Neural-network predictions for materials that may not exist (not simulated directly):

orthorhombic La4AlGaN6 (Pccn, No. 56)
functional: ML-HSE
electronic permittivity: 6.98

triclinic Ba7HoAl16O32 (P1, No. 1), (100) slab
functional: ML-r2SCAN+rVV10
remark: 4f levels left out
ionization energy: 2.92 eV

tetragonal Nb2AuSn (I4/mmm, No. 139)
functional: ML-r²SCAN
shear modulus: 59 GPa

monoclinic Ba7SrTa4O18 (C2/m, No. 12)
functional: ML-GW (G₀W₀@r2SCAN)
estimated band gap: 5.72 eV

tetragonal ScNi2Si2 (I4/mmm, No. 139)
functional: ML-r²SCAN
shear modulus: 69 GPa

Sc2TiO3 (I4/mmm), (001) surface
functional: ML-r²SCAN
work function: 1.98 eV

tetragonal HfTaSiNiIrW (I-4m2, No. 119)
functional: ML-r²SCAN
plasma frequency: 2.33 eV

two-layer TiSiTe slab
functional: ML-r2SCAN+rVV10
remark: this method failed a lab check
work of separation: 0.459 J/m²

Ga0.875In0.125As/In0.375Al0.625As0.75P0.25 heterojunction, (110) orientation, at the in-plane lattice constant of Zn0.4375Mg0.5625S
functional: ML-HSE06 + spin-orbit coupling
remark: this method failed a lab check
hole barrier from the first layer into the second: 0.39 eV

cubic MgWO4 (F-43m, No. 216)
functional: ML-r²SCAN
electronic permittivity: 2.11

hexagonal ZnHf4N3 (P63/mmc, No. 194), neutral N vacancy defect, under nitrogen-rich conditions
functional: ML-r²SCAN
formation energy: 3.60 eV

P2O5 (Pmmn), Se on P's site
functional: ML-r2SCAN+rVV10 with HSE06 band edges
remark: further charges may be stable
transition level above valence band (+1/0): 3.45 eV